Neural-network predictions for known or invented materials.

[ML-r2SCAN meta-GGA] C3H6BiN9O [P21/c] (remark: without LO-TO splitting): highest zone-center phonon frequency = 3506 cm-1
[ML-r2SCAN meta-GGA] IrGe on GaAs(110): interface energy = 0.95 J/m²
[ML-r²SCAN+D3] amorphous As69Se21Te10 (remark: a learned potential made the glass): formation energy = 0.08 eV/atom
[ML-r²SCAN+rVV10] amorphous HfO2-Al2O3-Y2O3 (molar ratio 82.4:14.7:2.9) (remark: a learned potential made the glass): density = 8.08 g/cm³
[ML-r²SCAN+U] MgNiAs2O7 [P21/c]: hole mass = 12.5 m_e
[ML-r²SCAN+rVV10] amorphous SiO2-MgO-P2O5 (molar ratio 79:18.5:2.6) (remark: a learned potential made the glass): formation energy = -2.93 eV/atom
[ML-r2SCAN meta-GGA] RbAlSiGe2Se4S [Cmmm], (021) face: ionization energy = 4.55 eV
[ML-r2SCAN meta-GGA] Hf5Ge3 on InP(001): interface energy = -0.09 J/m²